Estimates, from a fitted model

# ML-estimated atomic volume Ω [Å³]; ML-estimated Debye temperature θ_D [K]
I-43m Ag12S13O4: 19.72 164
CuSnCl6: 25.9 170
Ca2As2O7 (dicalcium diarsenate) (C2/c): 13.50 450
SbNa6N2Br3O2: 20.6 235
Sn2C19O9F10: 14.27 208
HfAsSe: 19.76 311
AgF11ZnZr2: 14.46 307
EuBi2BrS4: 25.4 186
MgPd3S4: 17.54 284
CsYbAs2O7: 16.68 297
Cs3CO3F: 22.4 167
B2H4C6SN2Cl6: 16.31 202
GdAs2: 22.4 277
Mn1.84Al0.3136V0.0064Si0.84S4: 19.81 334
NaCdRuO3: 12.04 361
Ba2MnSnClF7: 17.72 248
Na2Se2O3: 16.30 266
LiSi2FeF11: 11.76 423
TiP2O6F2: 12.99 406
Sc2Ni: 18.94 306
Rb3Cu2Br13O4: 28.9 124
NaGa5S8: 21.9 278
Li3YBr6 (lithium yttrium bromide): 25.9 193
Tl2KTa0.6Nb0.4F6: 18.85 160